## Ag2MgS4Sn [I-4]
ML-r²SCAN results
hole effective mass mh*: 1.34 m0